Formula	Space group	System	Functional	Remark	Result
La3YAl8Ga8	Cmmm	-	ML-DFT-r2SCAN	-	shear modulus 41.5 GPa
lanthanum hexaboride/cadmium telluride (110) Schottky junction	-	-	ML-DFT-r2SCAN	-	interface energy 0.98 J/m²
Sc3AgSnSe4	P42/mnm	-	ML-DFT-r2SCAN	-	phonon-limited resistivity at 300 K 57 μΩ cm
In0.375Ga0.625As0.4375P0.5625/AlAs0.375P0.625 heterojunction, (001) orientation, at the in-plane lattice constant of GaAs	-	-	ML-HSE06+SOC	this method failed a lab check	electron barrier from the first layer into the second -0.15 eV
Na3PtAl3O8	R-3m	-	ML-DFT-r2SCAN	-	mean electron mass 1.20 m_e
ordered Ga0.25Al0.75As	P-43m	Si replacing Al (Si_Al), at the defect's most favorable μ limit	ML-r2SCAN with HSE06 band edges	further charges may be stable	formation energy with Fermi level in mid gap 0.25 eV
amorphous Si61Mg29Al10 oxide	-	-	ML-DFT-r2SCAN	a learned potential made the glass	formation energy -2.94 eV/atom
Zr5Si3 on In2AsP(110)	-	-	ML-r2SCAN with HSE06 band edges	this method failed a lab check	electron barrier -0.08 eV
SiPb4C7O24	P-1	-	ML-DFT-r2SCAN	-	hole mass 8.6 m_e
(001)-oriented RbTlBr4 surface	P21/c	-	ML-r2SCAN+rVV10	-	surface energy 0.15 J/m2
niobium(110)/B-terminated scandium diboride (11−21) (aluminium diboride structure)	-	-	ML-r2SCAN+rVV10	this method failed a lab check	work of separation 5.24 J/m²
BaCa3LaSb9O20	P-3m1	-	ML-DFT-HSE06	-	predicted band gap 3.66 eV
Li2MgSnTe4	I-42m	Li vacancy (V_Li)	ML-DD-RSH-CAM	further charges may be stable	transition level above valence band (0/-1) 0.45 eV
Ba3V4Si12Pd2	P41	(001) surface	ML-DFT-r2SCAN	-	work function 2.26 eV
SrGa2Se4	Cccm	-	ML-r2SCAN+rVV10, quasi-harmonic to first order	-	mean linear thermal expansion at 300 K by r2SCAN 13.4 10⁻⁶/K
aluminum(111)/Ti-terminated Ti2GaC(0001) (211 MAX structure)	-	-	ML-r2SCAN+rVV10	this method failed a lab check	work of separation 3.87 J/m²
vanadium disilicide/cadmium selenide (000-1) Schottky junction	-	-	ML-DFT-r2SCAN	-	interface energy 1.56 J/m²
K4MgP14	P2/c	-	ML-DFT-r2SCAN	-	electronic permittivity by r2SCAN 4.84
(20-21)-oriented HfNiSi surface	P-62m	-	ML-DFT-r2SCAN	-	surface energy 2.23 J/m2
(01-18)-oriented ordered ZnTe0.5S0.5 surface	R3m	-	ML-r2SCAN+rVV10	-	surface energy 0.44 J/m2
GeCO3	Pnma	-	ML-DFT-r2SCAN	-	mean lattice thermal conductivity with one isotope of each element at 300 K by the Boltzmann equation in r2SCAN 1.52 W/(m K)
Rb2CuAs	Cmcm	-	ML-r2SCAN and r2SCAN+rVV10	-	electronic permittivity 5.83
C25H25BrO5	P1	-	ML-r2SCAN+rVV10	-	hole mass 14.0 m_e
CaIn4P4S	R3m	Ca on In's site	ML-r2SCAN+rVV10 with HSE06 band edges	further charges may be stable	transition level above valence band (0/-1) 0.09 eV
Bi4Te3Se3	Cm	temperature: 300	ML-DFT-r2SCAN	-	mean lattice thermal conductivity with one isotope of each element at 300 K by the Boltzmann equation in r2SCAN 1.30 W/(m K)
BaBi on amorphous HfSiO4	-	-	ML-DFT-r2SCAN	a learned potential made the glass; this method failed a lab check	effective work function 3.67 eV
melt-quenched amorphous As33Se28Te18Sb11Si10	-	-	ML-r2SCAN+D3	a learned potential made the glass	predicted gap without tail states 1.42 eV
aluminum(110)–single-layer bismuth oxybromide interface	-	-	ML-r2SCAN+rVV10 with HSE06 band edges	this method failed a lab check	electron barrier -0.51 eV
Ta2Ni on O-terminated diamond(001)	-	-	ML-r2SCAN with HSE06 band edges	this method failed a lab check	electron barrier 3.00 eV
PbZr0.75Ti0.25O3/Sr0.5Pb0.5Zr0.75Ti0.25O3 heterojunction, (001) orientation, at the in-plane lattice constant of PbHfO3	-	-	an ML model of a dielectric-dependent hybrid+SOC	this method failed a lab check	electron barrier from the first layer into the second 0.16 eV
yttrium(0001)/tin dioxide (110) (rutile structure)	-	-	ML-r2SCAN+rVV10 with HSE06 band edges	-	electron barrier -0.54 eV
C12H24Cl2F8Na5NdO21	R32	-	ML-r2SCAN+rVV10	-	hole mass 20.7 m_e